crystal	symmetry	system	method	ionization energy [eV]
K2CeScSe4	P2/m	(100) surface, from the bulk band edges	ML-r²SCAN+rVV10	2.42
Cu₂MgSiTe₄	I4̄2m	(101) slab, from the bulk band edges	ML-HSE	5.49
Sn6O4(BO3)(NO3)	Pmmn	(001) surface, from the bulk band edges	ML-HSE	5.90
C4H14F2N2O10P2U2	P-1	(001) surface, from the bulk band edges	ML-HSE	7.68
PdTe₂O₅	C2/c	(100) slab, from the bulk band edges	ML-r²SCAN+rVV10	4.88
Ba₂As₂O₇	Pnma	(001) slab, from the bulk band edges	ML-HSE	7.17
Hf₁₅SnO₃₂	P1	(011̄) slab, from the bulk band edges	ML-r²SCAN	6.97
C₉H₁₅N₃O	P1̄	(011) slab, from the bulk band edges	ML-HSE	5.87
Sr₃N₂	R3̄c	(0001) slab, from the bulk band edges	ML-r²SCAN	2.32
Ca₂MgO₃	P3̄m1	(011̄1) slab, from the bulk band edges	ML-r²SCAN	4.32
Sr₂BiAlS₅	Cmc2₁	(130) slab, from the bulk band edges	ML-r²SCAN+rVV10	5.41
Ba2GeS4	P21/m	(10-1) surface, from the bulk band edges	ML-HSE	4.99
HfAs₂O₇	P2₁/c	(100) slab, from the bulk band edges	ML-r²SCAN	9.28
Na₂GeSeO₆	P3̄1c	(0001) slab, from the bulk band edges	ML-r²SCAN	4.84
Rb2NaTlO3	P-1	(101) surface, from the bulk band edges	ML-r²SCAN	3.47
Ca₃Ga₃N₅	P1̄	(100) slab, from the bulk band edges	ML-HSE	4.00